LaPd6Al12 (R-3m) by ML-r²SCAN => visible transmittance T_vis at a film thickness of 10 nm 16.3 %
Pd2Hg2Sn5Sr (R-3m, No. 166) by ML-r²SCAN => visible transmittance T_vis at a film thickness of 10 nm 19.7 %
Ag6Ca2Sr (P212121, No. 19) by ML-r²SCAN => visible transmittance T_vis at a film thickness of 10 nm 39.2 %
Cu2Sn17 (R-3m) by ML-r²SCAN => visible transmittance T_vis at a film thickness of 10 nm 13.7 %
Pd4MgLa2Te3 (P-4m2, No. 115) by ML-r²SCAN => visible transmittance T_vis at a film thickness of 10 nm 34.3 %
Au5La2Ge (Cmmm, No. 65) by ML-r²SCAN => visible transmittance T_vis at a film thickness of 10 nm 32.1 %
Pd12La2Sb7 (P-3, No. 147) by ML-r²SCAN => visible transmittance T_vis at a film thickness of 10 nm 34.0 %
Zn2Pd3Ca (P6/mmm, No. 191) by ML-r²SCAN => visible transmittance T_vis at a film thickness of 10 nm 27.8 %